Estimated by a model fitted to DFT

SiO2 (P3221), interstitial Cd diffusion, α-quartz, charge +2; ML-estimated r2SCAN; migration energy 0.19 eV
3C-SiC (F-43m), complex of magnesium substituting for silicon and interstitial cobalt; estimated HSE06 (remark: shallow levels aren't counted); 0/-1 level, VBM-referenced 1.63 eV
cubic diamond (C), Al_C-F_C pair; ML-HSE06 (remark: shallow levels aren't counted); thermodynamic charge transition level (-2/-3) from the valence band 5.14 eV
zinc-blende AlAs (F-43m), complex of a vacancy left by a missing Al atom and Lu occupying one Al site at nearest-neighbour separation; estimated HSE06; pair binding energy (Lu_Al(0) + v_Al(-2) → Lu_Al–v_Al(-2)) 0.39 eV
Si3N4, +1 state of Pd_int, β-phase; surrogate r2SCAN; diffusion barrier 0.28 eV
ZrO2 (P42/nmc), interstitial N atom in charge state +1, tetragonal; estimated HSE06; migration energy 1.5 eV
theta-Al2O3, As atom occupying an O site next to Be substituting for Al; surrogate HSE06; binding energy when E_F lies at mid-gap 0.63 eV
diamond-cubic Ge (Fd-3m), Sb_Ge-Co_i complex; estimated HSE06; binding energy (positive if they attract) (Sb_Ge(+1) + Co_i(+1) → Sb_Ge–Co_i(+2)) -0.35 eV
InGaZnO4 (P2/m), Ti on In's site next to interstitial vanadium (V, which isn't a vacancy), an ordered alloy; surrogate hybrid DFT (HSE06); association energy for (Ti_In–vanadium_i)[2+] from Ti_In[+] + vanadium_i[+] (> 0 is attractive) -0.11 eV
rhombohedral LaAlO3 (R-3c), Na substituting for Al with one Ca atom in place of a host La atom as its nearest neighbour; ML-HSE06 (remark: shallow levels aren't counted); ε(+2/+1) above the valence band maximum 0.1 eV
wurtzite GaN, Cr(i) carrying total charge +2; ML-predicted HSE06; hopping barrier for long-range diffusion 1.41 eV
Si2N2O (Cmc21), complex of substitutional antimony on the silicon sublattice and the silicon vacancy; ML-HSE06; binding energy of the pair in charge state -3 2.98 eV
β-Ga2O3, first-neighbour pair formed by a single Li atom replacing Ga and an extra Ga atom between lattice sites; ML-HSE06; stabilization energy of the pair in Li_Ga(-1) + Ga_i(+3) → Li_Ga–Ga_i(+2) 3.26 eV
hexagonal La2O3, C at a site normally held by O with Nb substituting for La as its nearest neighbour; surrogate HSE06 (remark: shallow levels aren't counted); transition level above valence band (+4/+2) 2.8 eV
anatase TiO2, complex of niobium in place of one titanium atom and a potassium atom at an interstitial site; ML-predicted HSE06; binding energy with the Fermi level at the host's own trapped hole's level -0.12 eV
wurtzite ZnO, S_O-Mn_i pair; ML-predicted HSE06; binding energy (positive if they attract) (S_O(0) + Mn_i(+1) → S_O–Mn_i(+1)) 0.11 eV
HfZrO4 (Pc), nearest-neighbour configuration of one W atom in place of a host Zr atom and a single Ca atom replacing Zr, an ordered alloy; estimated HSE06; binding energy (positive if they attract) (Ca_Zr(-2) + W_Zr(+2) → Ca_Zr–W_Zr(0)) 0.85 eV
GeO2 (P3121), C atom at an interstitial site in the +2 charge state, α-quartz; ML-predicted r2SCAN; energy barrier for diffusion (excluding formation) 1.38 eV
bulk hexagonal BN, F occupying one N site and an interstitial F atom side by side; estimated HSE06; binding energy (positive if they attract) (F_N(+2) + F_i(-1) → F_N–F_i(+1)) 5.26 eV
cubic Sc2O3, P in place of one Sc atom next to substitutional Zr on the Sc sublattice; surrogate HSE06; association energy for P_Sc(0) + Zr_Sc(+1) → P_Sc–Zr_Sc(+1) 0.41 eV
HfSiO4 (I41/amd), lanthanum substituting for hafnium next to tin substituting for hafnium; estimated HSE06 (remark: shallow levels aren't counted); +1/0 ionization level above the VBM 0.27 eV
ferroelectric orthorhombic HfO2, single In atom replacing Hf and Zr at a site normally held by Hf on neighbouring sites; surrogate HSE06; binding energy of the complex formed via In_Hf(0) + Zr_Hf(0) → In_Hf–Zr_Hf(0) -0.01 eV
bixbyite In2O3, C on the O site paired with an extra, interstitial Li atom; ML-HSE06; neutral complex dissociation energy 0.14 eV
c-Si, N at an interstitial site adjacent to an interstitial Fe atom; ML-predicted HSE06; binding energy with pair and constituents neutral 1.46 eV